Estimates, from a fitted model

ML-estimated thermal conductivity [W/m·K]
B2Ba2Te5 = 0.98
As10Mo2Zn9 = 3.55
CsAgI2 = 0.262
Al0.2Zr0.8Ru = 40.5
CeAgBr4 = 0.62
CdSb2Si = 4.68
Hg3As2 = 2.28
Li3SbSe3 (Pnma) = 0.92